Sc<sub>8</sub>MgC<sub>4</sub> in C2/m by ML-r²SCAN => intrinsic resistivity at 300 K 82 uOhm cm
CuNi/Al<sub>2</sub>O<sub>3</sub> interface by ML-r²SCAN (remark: a learned potential made the glass) => work of adhesion W<sub>ad</sub> for rigid separation 1.27 J/m2
ZnCoGa<sub>4</sub>Se<sub>8</sub> in C2, calculated at 300 K by ML-r²SCAN+rVV10 => κ<sub>L</sub> (isotopically pure) 8.3 W m-1 K-1
Ge/Si0.125Ge0.875 on Si0.1875Ge0.8125(001) by ML-HSE06 + SOC (remark: this method failed a lab check) => VBM of the first layer relative to the second layer 0.13 eV
Pn-3m SiC2N4(111) on R-3m Ba3As2O8(01-12), fit 2 by ML-r²SCAN+rVV10 (remark: this method failed a lab check) => ideal work of separation 1.17 J/m2
TeO<sub>2</sub>(101) deposited on CuGaSe<sub>2</sub>(101) by ML-r²SCAN+rVV10 (remark: this method failed a lab check) => ideal work of separation 0.52 J/m2
K<sub>2</sub>CaP<sub>2</sub>O<sub>7</sub> in P2<sub>1</sub>/c by ML-r²SCAN => mean linear CTE at 300 K 17.8 ×10⁻⁶ K⁻¹
NpSnV3Te8 in R3m by ML-r²SCAN+rVV10 => incompressibility 40.5 GPa